NiAl (110) coating on SrHfO<sub>3</sub> (001) (orthorhombic perovskite type) by ML-r2SCAN+rVV10 -> interlayer distance at the interface 1.93 angstrom
K<sub>4</sub>SnCl<sub>6</sub> (R-3c, #167) by ML-r2SCAN+rVV10 shifted to the HSE06 gap -> predicted onset–gap separation (E<sub>onset</sub> − E<sub>gap</sub>) 0.038 eV